Machine-learning estimates, not calculations

Pt(111) (Fm3̄m)/Tm(101̄0) (P6₃/mmc) interface by ML-estimated r²SCAN+rVV10 -> ideal work of separation (W_sep) 5.26 J m⁻²
Al₂O₃(011̄2) (R3̄c)/PbI₂(0001) (P6₃mc) interface by ML-estimated r²SCAN+rVV10 -> ideal work of separation (W_sep) 0.27 J m⁻²
TiH₂(101) (I4/mmm)/NbAs₂(101̄) (C2/m) interface by ML-estimated r²SCAN+rVV10 -> ideal work of separation (W_sep) 1.61 J m⁻²
Fd-3m LiGa(110) on Fddd RuGa2(010) by ML-estimated r²SCAN+rVV10 (remark: this method failed a lab check: work of separation) -> ideal work of separation (W_sep) 2.12 J m⁻²
Fm-3m RbBr(100) on P63/mmc InGaO3(0001) by ML-estimated r²SCAN+rVV10 -> ideal work of separation (W_sep) 0.25 J m⁻²
F-43m GaN(110) on F-43m GaP(110) by ML-estimated r²SCAN+rVV10 -> ideal work of separation (W_sep) 1.71 J m⁻²
NiSb₂(101) (Pnnm)/Te(101̄0) (P3₁21) interface by ML-estimated r²SCAN+rVV10 (remark: this method failed a lab check: work of separation) -> ideal work of separation (W_sep) 0.57 J m⁻²
Ti(0001) bonded to rutile-type SiO₂(100) by ML-estimated r²SCAN+rVV10 (remark: this method failed a lab check: a work of adhesion's change between two substrates) -> separation work 2.23 J m⁻²
AuSn₄(110) (Ccce)/WB(001) (I4₁/amd) interface by ML-estimated r²SCAN+rVV10 -> ideal work of separation (W_sep) 1.91 J m⁻²
BaBr₂(001) (Pnma)/SiC₂N₄(111) (Pn3̄m) interface by ML-estimated r²SCAN+rVV10 -> ideal work of separation (W_sep) 0.74 J m⁻²
TaSe₃(001) (P2₁/m)/Rb₂O(110) (Fm3̄m) interface by ML-estimated r²SCAN+rVV10 (remark: this method failed a lab check: work of separation) -> ideal work of separation (W_sep) 1.06 J m⁻²
Pd₃Sn(111) (Pm3̄m)/TlBr(110) (Pm3̄m) interface by ML-estimated r²SCAN+rVV10 (remark: this method failed a lab check: work of separation) -> ideal work of separation (W_sep) 0.82 J m⁻²